Estimates, from a fitted model

# ML-estimated band gap E_g [eV]; ML-estimated volume per atom [Å^3]; ML-estimated high-frequency permittivity; ML-estimated formation energy [eV per atom]
BaTi0.8Nb0.2O3 (Pm-3m, No. 221): 3.18 12.99 5.3 -3.4
Li1.94Na0.06ZrTeO6: 4.06 10.74 3.81 -2.4
Ga0.1In1.9Se3: 1.80 28.1 6.7 -0.64
NaScSnS4: 2.06 22.8 5.6 -1.3
Sc0.37Ga0.63N: 3.65 12.05 5.5 -1.2
Tl5Te2.4H0.6: 0.49 30.6 15.2 -0.21
Cd3AgPS5.02Se0.98: 2.33 23.1 5.7 -0.55
HoN0.98C0.02: 1.78 14.31 9.1 -1.9
Cs2MgS8Sn3: 2.61 29.1 4.49 -1.0
BrHgNi4O9Sm3: 2.37 13.47 4.55 -2.2
Ag2MgS4Si: 3.27 21.3 5.1 -0.8
CsGe2MnO6: 2.44 15.23 3.24 -2.0
Sn0.7Zn0.3H7C3AsO5F: 4.01 10.62 2.85 -0.8
As2Cd2Se5: 1.70 25.1 10.1 -0.34
GaP0.76Sb0.24: 1.76 22.1 10.2 -0.42
GaCuTeO: 1.10 17.98 8.3 -0.9
Si0.5Ge0.5Se2O6: 5.26 13.65 3.41 -1.4
KCa2GaO4: 4.90 14.73 3.12 -2.7
B4P: 3.04 9.12 7.3 -0.37
BiBr2CuO: 1.49 21.5 7.0 -0.9
C4H19Cs19Ni4.2Cu2.8O4Se19 (Cmcm, No. 63): 1.79 25.2 3.63 -0.77
Li2Sr(SeO4)2: 4.95 13.33 2.77 -1.8
Sr2YIn5Ag6Se14: 1.47 25.2 7.5 -0.8
Sr0.03Eu1.97SiS4: 2.14 24.1 5.2 -1.8
TiCo0.66Ni0.34O3: 2.22 10.32 5.0 -2.5
CsI3Zn: 4.00 42.7 3.56 -1.2
CuGaS1.81Se0.19: 2.32 18.98 6.5 -0.73
Ca0.15Ba1.574H2.447Cl: 3.36 20.7 3.78 -1.3
CsTaAgS3: 1.69 25.9 6.0 -1.1
Cs4.13Cr0.87TeO6: 2.33 22.0 3.23 -1.8
NbAgS3: 0.84 18.57 13.7 -0.77
KSbTe3: 0.82 36.3 11.2 -0.43